# Properties predicted by machine learning (not calculations)

tetragonal lanthanum bismuth antimonide (La$_4$BiSb$_3$) (I4/mmm), bismuth–antimony anti-site defect pair, charge: 0
functional: ML-r2SCAN+rVV10
formation energy of a close antisite pair: -0.03 eV

Pt with Sc in solid solution (550 K)
functional: ML-r2SCAN
free energy of grain boundary segregation: -0.17 eV

tetragonal Sn$_5$Ge$_3$Sb$_2$Pt$_3$Rh$_2$ (P$\bar{4}$m2), platinum–tin anti-site defect pair, charge: 0
functional: ML-r2SCAN
formation energy of a close antisite pair: 2.02 eV

Mg2Cd3TeS4 (I-4m2), F on S's site, in the growth that favours it most
functional: ML-r2SCAN+rVV10 with HSE06 band edges
remark: further charges may be stable
midgap formation energy: 1.43 eV

Cr23C6-type Ni$_{23}$B$_6$ (100) surface
functional: ML-r2SCAN
WF: 4.84 eV

orthorhombic lithium platinum nitride (Li$_6$Pt$_2$N$_3$) (Amm2), (001) surface
functional: ML-r2SCAN
WF: 2.79 eV

monoclinic titanium gallium bismuth oxide (TiGa$_4$Bi$_4$O$_{14}$) (C2/c)
functional: ML-r2SCAN
remark: without LO-TO splitting
highest Γ-point phonon frequency: 778 cm^-1

trigonal strontium magnesium phosphide (SrMg$_2$P$_2$) (P$\bar{3}$m1), (10$\bar{1}$0) surface, from the bulk band edges
functional: ML-r2SCAN+rVV10
valence band maximum below the vacuum level: 3.21 eV

CdTe (110) [F$\bar{4}$3m]/ErNiSb (110) [F$\bar{4}$3m] junction
functional: ML-r2SCAN+rVV10 with HSE06 band edges
remark: 4f levels left out
valence band offset E$_v$(CdTe) − E$_v$(ErNiSb): -1.24 eV

LaPt$_2$/InGaAs$_2$ (001) contact
functional: ML-r2SCAN with HSE06 band edges
remark: this method failed a lab check
φ$_{Bn}$: -0.32 eV

hexagonal hafnium nickel indium nitride (Hf$_4$NiInN$_2$) (P$\bar{6}$m2)
functional: ML-r2SCAN
ħω_p: 3.43 eV

HfC/GaAs (100) contact
functional: ML-r2SCAN
interfacial energy per unit area (γ$_{int}$): 0.75 J/m²

amorphous Ga34As22Te44
functional: an ML model of a learned potential
ρ: 5.07 g/cc

1L PbI$_2$ supported on Tl (0001)
functional: ML-r2SCAN+rVV10
unrelaxed work of separation W$_{sep}$: 0.27 J/m²

NiB on GaN(10-10)
functional: ML-r2SCAN with HSE06 band edges
remark: this method failed a lab check
φ$_{Bn}$: 0.87 eV

Rh with Sn in solid solution (550 K)
functional: ML-r2SCAN
free energy of grain boundary segregation: -0.55 eV

β-Al1.25In0.25Ga0.5O3/β-Al0.75In0.5Ga0.75O3 on β-Al0.25Ga1.75O3(010)
functional: an ML model of a dielectric-dependent hybrid + spin-orbit coupling
remark: this method failed a lab check
valence band offset E$_v$(β-Al$_{1.25}$In$_{0.25}$Ga$_{0.5}$O$_3$) − E$_v$(β-Al$_{0.75}$In$_{0.5}$Ga$_{0.75}$O$_3$): -0.20 eV

monoclinic Sr$_{10}$Te$_9$IrPbSe$_2$ (P2$_1$), C replacing Te (C$_\text{Te}$)
functional: ML-r2SCAN with HSE06 band edges
remark: further charges may be stable
(0/-1) CTL above the VBM: 0.81 eV

Cu (111)/Ga$_2$O$_3$ (010) (β-gallia structure)
functional: ML-r2SCAN+rVV10
remark: this method failed a lab check
work of separation: 1.72 J/m²

P-62m TaN(10-10) on P-3m1 MgAl2C2(0001)
functional: ML-r2SCAN+rVV10
remark: this method failed a lab check
work of separation: 2.90 J/m²

AgAuF$_4$ (112) [I4/mcm]/SrCaGe (001) [Pnma] junction
functional: ML-r2SCAN+rVV10 with HSE06 band edges
valence band offset E$_v$(AgAuF$_4$) − E$_v$(SrCaGe): -1.58 eV

germanium-arsenic-tellurium-selenium glass (25 at.% Ge, 18 at.% As, 34 at.% Te and 23 at.% Se)
functional: ML-r2SCAN
remark: a learned potential made the glass
static dielectric constant ε$_0$: 16.6

Ga$_{34.8}$Zr$_{4.3}$O$_{60.9}$ glass
functional: ML-r2SCAN+rVV10
remark: a learned potential made the glass
ρ: 5.26 g/cc

interface of In$_{0.625}$Al$_{0.375}$As$_{0.3125}$P$_{0.6875}$ with Hg$_{0.4375}$Zn$_{0.125}$Mg$_{0.4375}$S$_{0.75}$Te$_{0.25}$ on a (001) GaAs substrate
functional: ML-HSE06 + spin-orbit coupling
remark: this method failed a lab check
valence band offset E$_v$(In$_{0.625}$Al$_{0.375}$As$_{0.3125}$P$_{0.6875}$) − E$_v$(Hg$_{0.4375}$Zn$_{0.125}$Mg$_{0.4375}$S$_{0.75}$Te$_{0.25}$): 0.20 eV